Surrogate-model predictions

Re(0001) with a TaTe2(20-1) overlayer by ML-r²SCAN+rVV10 -> work of separation W_sep 1.6 J m-2
BeAl2O4(100) covered by Bi(0001) by ML-r²SCAN+rVV10 (remark: this method failed a lab check: a work of adhesion's change between two substrates) -> work of separation W_sep 0.6 J m-2
Ta2AlC(0001) with a Sc5Ge3(10-10) overlayer by ML-r²SCAN+rVV10 -> work of separation W_sep 4.1 J m-2
NbP(101) with a Cu6Sn5(001) overlayer by ML-r²SCAN+rVV10 -> work of separation W_sep 2.5 J m-2